Properties predicted by machine learning (not calculations)

Within ML-r2SCAN+rVV10 with HSE06 band edges, an oxygen interstitial (O(i)) in LiBiO2 (#11) (remark: further charges may be stable) is found to have a transition level above valence band (0/-1) of 1.4 eV.
Within ML-HSE06, N on Se's site in ScSiSe3 (R-3) (remark: further charges may be stable) is found to have a transition level above valence band (0/-1) of 0.5 eV.
Niobium at the zirconium position (Nb(Zr)) in PZT 50/50 (#160) was studied in ML-r2SCAN with HSE06 band edges (remark: further charges may be stable), where its transition level above valence band (0/-1) equals 3.4 eV.
Nickel at the antimony position (Ni(Sb)) in sodium antimony disulfide (#15) was studied in ML-r2SCAN with HSE06 band edges (remark: further charges may be stable), where its transition level above valence band (0/-1) equals 0.3 eV.
Within ML-r2SCAN with HSE06 band edges, Ge on Ga's site in Cu2Ga2SeS3 (C2) (remark: further charges may be stable) is found to have a transition level above valence band (0/-1) of 1.5 eV.
Nitrogen at the oxygen position (N(O)) in PbHf3O8 (#71) was studied in ML-HSE06 (remark: further charges may be stable), where its transition level above valence band (0/-1) equals 1.9 eV.
Within ML-HSE06, iron at the magnesium position (Fe(Mg)) in MgBaGe (#62) (remark: further charges may be stable) is found to have a transition level above valence band (0/-1) of 0.3 eV.
Within ML-HSE06, germanium at the arsenic position (Ge(As)) in icosahedral boron arsenide (B6As) (remark: further charges may be stable) is found to have a transition level above valence band (0/-1) of 0.7 eV.
Nitrogen at the sulfur position (N(S)) in gallium(II) sulfide (#194) was studied in ML-r2SCAN+rVV10 with HSE06 band edges (remark: further charges may be stable), where its transition level above valence band (0/-1) equals 0.6 eV.
A vacant tellurium site (Va(Te)) in ZrLiKTe3 (#11) was studied in ML-DD-RSH-CAM (remark: further charges may be stable), where its transition level above valence band (0/-1) equals 1.3 eV.
Within ML-r2SCAN+rVV10 with HSE06 band edges, lanthanum at the cadmium position (La(Cd)) in ZnCd3Se4 (#215) (remark: further charges may be stable) is found to have a transition level above valence band (0/-1) of 2.1 eV.
Within ML-r2SCAN+rVV10 with HSE06 band edges, magnesium at the lanthanum position (Mg(La)) in LaPSe3S (#2) (remark: further charges may be stable) is found to have a transition level above valence band (0/-1) of 0.8 eV.
Aluminum at the titanium position (Al(Ti)) in Fe3Ti2As2 (#160) was studied in ML-HSE06 (remark: further charges may be stable), where its transition level above valence band (0/-1) equals 0.3 eV.
Phosphorus at the oxygen position (P(O)) in magnesium carbonate (#167) was studied in ML-HSE06 (remark: further charges may be stable), where its transition level above valence band (0/-1) equals 4.4 eV.
An antimony interstitial (Sb(i)) in SbAsS4 (#2) was studied in ML-DD-RSH-CAM (remark: further charges may be stable), where its transition level above valence band (0/-1) equals 1.7 eV.
Within ML-HSE06, K on Ba's site in BaMg5Bi4 (P-3m1) (remark: further charges may be stable) is found to have a transition level above valence band (0/-1) of 0.0 eV.